Estimated by a model fitted to DFT

ML-predicted r²SCAN+rVV10 run on Mn5Si3-type Ti5Si3(10-10) deposited on CsCl-type ErMg(100) finished: work of separation per unit area = 2.92 J/m2